Machine-learning estimates, not calculations

1. monoclinic HfO2, Be on Hf's site next to In on Hf's site: estimated HSE06 (remark: shallow levels aren't counted) transition level above valence band (+1/0) 0.64 eV
2. Al2O3 (R-3c), Hf migration by the interstitial mechanism, corundum, charge 0: surrogate r2SCAN energy barrier for diffusion (excluding formation) 2.44 eV